compound  space group  method  band strength A of the most intense IR absorption [km/mol]
AsBaO₈PPt  Pmn2₁, No. 31  ML-r2SCAN meta-GGA  1668
KTmSiS4  R3  ML-r2SCAN+rVV10 and r2SCAN  619
BaH₂O₆Se₂  P1̄, No. 2  ML-r2SCAN+rVV10 and r2SCAN  3290
Li₁₁P₅Ti  Cm, No. 8  ML-r2SCAN meta-GGA  1466
GaO₅ScSr₂  Cmc2₁, No. 36  ML-r2SCAN meta-GGA  1135
stannous fluoride  P2₁2₁2₁, No. 19  ML-r2SCAN meta-GGA  239
Ga₅P₃STe₂  Pmm2, No. 25  ML-r2SCAN meta-GGA  660
CsScSi2Te4Se  P-3m1  ML-r2SCAN+rVV10 and r2SCAN  1031
CaF₆MgNi  P3̄1c, No. 163  ML-r2SCAN and HSE06  856
MgO₉Sr₄Zn₄  Cmmm, No. 65  ML-r2SCAN meta-GGA  1792
O₉Sn₃SrTi  P6̄c2, No. 188  ML-r2SCAN meta-GGA  3478
Nd2O2Se  P-3m1  ML-r2SCAN meta-GGA  2095